Estimated by a model fitted to DFT

At the estimated HSE06 level, Li_Zr-N_O in monoclinic ZrO2 (space group P21/c, #14) shows a pair binding energy (Fermi level at the host's own trapped hole's level, energy released on pairing) of 2.94 eV. According to surrogate HSE06, In_Ga-Na_Ga in β-Ga2O3 has a pair binding energy (neutral pair from neutral constituents, energy released on pairing) of 0.06 eV. According to ML-estimated HSE06, a vacancy of O next to interstitial Co in Cu2O (space group Pn-3m) has a pair binding energy (Vac_O^0 + Co_i^+1 ⇌ (Vac_O-Co_i)^+1, energy released on pairing) of 0.42 eV. According to estimated HSE06, Al_La-Cl_O in A-La2O3 has a pair binding energy (Al_La^0 + Cl_O^+3 ⇌ (Al_La-Cl_O)^+3, energy released on pairing) of 1.17 eV. At the surrogate HSE06 level, B_Mg-La_Mg in periclase (MgO) shows a pair binding energy (B_Mg^-1 + La_Mg^+1 ⇌ (B_Mg-La_Mg)^0, energy released on pairing) of 1.2 eV. At the ML-estimated HSE06 level, Ga_C-Cr_i in diamond (C) shows a pair binding energy (Fermi level at the valence band maximum, energy released on pairing) of 2.35 eV. According to ML-estimated HSE06, Si on Be's site next to Sr on Be's site in wurtzite BeO (space group P63mc) has a pair binding energy (Si_Be^-2 + Sr_Be^0 ⇌ (Si_Be-Sr_Be)^-2, energy released on pairing) of 1.12 eV. At the estimated HSE06 level, Re_Al-Cr_i in zinc-blende AlAs (space group F-43m, #216) shows a pair binding energy (neutral pair from neutral constituents, energy released on pairing) of 0.85 eV. At the estimated HSE06 level, C_Al-W_Al in sapphire (Al2O3) shows a pair binding energy (C_Al^0 + W_Al^+1 ⇌ (C_Al-W_Al)^+1, energy released on pairing) of 1.58 eV. At the ML-predicted HSE06 level, Re_Hf-Vac_Si in zircon-type HfSiO4 shows a pair binding energy (Re_Hf^+1 + Vac_Si^-4 ⇌ (Re_Hf-Vac_Si)^-3, energy released on pairing) of 2 eV. According to ML-HSE06, As on Hf's site next to Y on Hf's site in monoclinic HfO2 (space group P21/c) has a pair binding energy (neutral pair from neutral constituents, energy released on pairing) of 3.54 eV. At the ML-HSE06 level, N on Ge's site next to interstitial Be in diamond-cubic Ge (space group Fd-3m) shows a pair binding energy (N_Ge^-1 + Be_i^+2 ⇌ (N_Ge-Be_i)^+1, energy released on pairing) of 2.26 eV. At the ML-estimated HSE06 level, Na_i-Na_i in low quartz (SiO2) shows a pair binding energy (Na_i^+1 + Na_i^+1 ⇌ (Na_i-Na_i)^+2, energy released on pairing) of -1.08 eV. According to ML-predicted HSE06, Si on C's site next to a vacancy of Si in 4H-SiC (space group P63mc) has a pair binding energy (Fermi level at the valence band maximum, energy released on pairing) of 3.55 eV. At the ML-HSE06 level, As_Si-C_Si in beta-Si3N4 (space group P63/m, #176) shows a pair binding energy (neutral pair from neutral constituents, energy released on pairing) of 1.16 eV. According to surrogate HSE06, B on Zr's site next to Mg on Hf's site in HfZrO4 (space group Pc) (an ordered alloy) has a pair binding energy (B_Zr^0 + Mg_Hf^+1 ⇌ (B_Zr-Mg_Hf)^+1, energy released on pairing) of 1.63 eV.